Machine-learning estimates, not calculations

At the surrogate HSE06 level, As in place of one Al atom paired with C substituting for O in alpha-Al2O3 (remark: shallow levels aren't counted) shows a ε(-1/-2) referenced to the valence band edge of 5.36 eV.